Formula, Space group, Method, Result
As6Au3Ca7Ir, No. 191, ML-DFT-r2SCAN, E_coh (SOC) 3.92 eV/atom
NbVNiMoW, P21/m, ML-DFT-r2SCAN, DFT+SOC formation energy -0.08 eV/atom
FeIrMo, No. 44, ML-DFT-r2SCAN, magnetization M 0.001 μB per atom
RhSi3Ti4, No. 166, ML-DFT-r2SCAN, Re ε_r at 633 nm wavelength -0.3
Co4FeMn, No. 216, ML-DFT-r2SCAN, product of resistivity and mean free path 8.4 ×10⁻¹⁶ Ω m²
H5Hf2N3O, No. 29, ML-r2SCAN+rVV10, band gap pressure coefficient -19 meV/GPa
AgCu4V, No. 47, ML-DFT-r2SCAN, Debye temperature 338 K
La2Au4ZnSb3, P-4m2, ML-DFT-r2SCAN, ħω of the lowest plasmon 12.3 eV